Estimates, from a fitted model

# ML-estimated thermal conductivity [W/(m K)]; ML-estimated volume per atom [Å³]; ML-estimated formation enthalpy [eV/atom]
Bi4 O22 Ta3: 3.05 14.74 -1.51
ZrNiS3: 3.00 18.08 -1.24
Na2 Se6 Si1 Tb2: 0.82 25.8 -1.53
Hf0.86Ti0.14CoSb: 8.4 18.19 -0.70
As1 O7 P1 Zn2: 3.21 11.64 -1.98
CoGa1.982Cr0.018O4 (Pnma): 5.5 10.37 -2.02
VSiS3: 3.94 18.73 -0.99
Ba1 In2 Se6 Sn1: 0.52 29.2 -0.95
Ag1 Ge1 Sr1: 16.9 24.5 -0.46
Al1 S1 (Fm-3m): 27.2 17.49 -1.04
In2 Se1 Si1: 4.38 27.8 -0.30
half-Heusler FeNiSb: 20.8 15.75 -0.17
Nb0.2Ta0.8Rh: 29.8 15.45 -0.48
In1 Na2 P2 Rb1: 1.36 26.3 -0.55
InSbSe3: 0.69 26.4 -0.41
Tl0.6K1.4Mn3Se4: 1.21 26.7 -0.96
As1 Na1 Te2 (Fm-3m): 0.89 29.4 -0.44
Sc4GeSe3: 19.5 20.5 -1.66
Rb3La2I6Cl3: 0.490 40.7 -1.98
Zn0.46Sr0.54F2 (Fm-3m): 1.99 14.30 -3.48
TlBr0.08Cl0.92: 0.426 29.7 -1.05
Ge1 Sb2 Zn1: 7.4 28.1 -0.08
Nb2 S6 Sn1: 2.11 21.1 -0.88
Ni1 O11 Ta4: 3.39 11.38 -2.88
O6 Sb1 Sr2 Y1: 3.14 14.04 -3.03
La3 O12 Sc5: 4.34 13.15 -3.91
Al2 O21 Sc2 Si6 Yb2: 4.78 11.80 -3.43
As1 Co1 Cr1: 3.57 12.90 -0.28